Surrogate-model predictions

At the ML-predicted r2SCAN+rVV10 level, the BiI3(0001)/Sr2NBr(0001) interface shows a work of separation (WoS) of 0.17 J m⁻².
At the ML-predicted r2SCAN+rVV10 level, P-421c Pd4Se(110) on Ibam Ti6Ge5(010) shows a work of separation (WoS) of 4.09 J m⁻².
At the ML-predicted r2SCAN+rVV10 level, the ScPd3(100)/LaPt2(110) interface shows a work of separation (WoS) of 3.01 J m⁻².
According to ML-predicted r2SCAN+rVV10, the ZrRu(111)/AlB2-type YSi2(10-10) interface has a work of separation (WoS) of 4.56 J m⁻².
At the ML-predicted r2SCAN+rVV10 level, the bcc W(111)/TbMg(110) interface shows a work of separation (WoS) of 3.17 J m⁻².
At the ML-predicted r2SCAN+rVV10 level, P-4m2 InGaP2(100) [zincblende (110)] on Fdd2 Sr3As4(110) shows a work of separation (WoS) of 0.87 J m⁻².
At the ML-predicted r2SCAN+rVV10 level, the tetragonal ZrO2(001)/Mg2V2O7(010) interface shows a work of separation (WoS) of 1.59 J m⁻².
At the ML-predicted r2SCAN+rVV10 level, the LiGa(111)/Sr3GaN3(0001) interface (remark: this method failed a lab check: work of separation) shows a work of separation (WoS) of 1.48 J m⁻².